Machine-learning estimates (not calculations):

Calculations on Li2Ti2W2O9 (space group P3c1) with ML-r2SCAN yield a modulus of rigidity (G) of 79 GPa. Calculations on Ag with Cr in solid solution (600 K) with ML-r2SCAN yield a free energy of solute segregation to grain boundaries of 0.0 eV. With ML-r2SCAN with HSE06 band edges, we obtain for a Zn(Mn) center in Zn3MnS4 (space group I-42m) (growth conditions most conducive to defect formation) (remark: further charges may be stable) a defect formation energy at mid-gap of 0.0 eV. With ML-r2SCAN, we obtain for Gd2CoSn4 (space group Amm2) a bulk resistivity at room temperature of 56 micro-ohm cm. With ML-r2SCAN with HSE06 band edges, we obtain for a Cl(S) center in Sr3Se2S (space group Immm) (growth conditions most conducive to defect formation) (remark: further charges may be stable) a defect formation energy at mid-gap of -1.2 eV. With ML-r2SCAN with HSE06 band edges, we obtain for a Te(Hf) center in Hf3TeO8 (space group I-42m) (growth conditions most conducive to defect formation) (remark: further charges may be stable) a defect formation energy at mid-gap of 0.9 eV. With ML-r2SCAN+U, we obtain for Tl2Zn3F8 (space group R-3m) a bulk modulus of 35 GPa. With ML-r2SCAN, we obtain for amorphous aluminum magnesium silicon oxide (Al0.49Mg0.27Si0.24O1.485) (remark: a learned potential made the glass) a predicted Eg (with band tails) of 4.1 eV.